Task: estimate the ML-r²SCAN result for tetragonal Zr₅SeP₄ in I4/m.
Answer: Debye velocity 4.0 km s⁻¹

Task: estimate the ML-r²SCAN result for Fe9SnGe2O3 in Pm-3m.
Answer: Debye velocity 3.0 km s⁻¹

Task: estimate the ML-r2SCAN+rVV10 result for tetragonal Ba₆AsS₄ in I-42m.
Answer: Debye velocity 2.4 km s⁻¹

Task: estimate the ML-r²SCAN result for tetragonal SnMgLa₂C in P4/mmm.
Answer: Debye velocity 3.2 km s⁻¹